Output of a DFT surrogate (not first-principles results):

largely disordered TaZn/a-SiO2 interface | ML-r²SCAN (remark: a learned potential made the glass; this method failed a lab check) | WF_eff 3.96 eV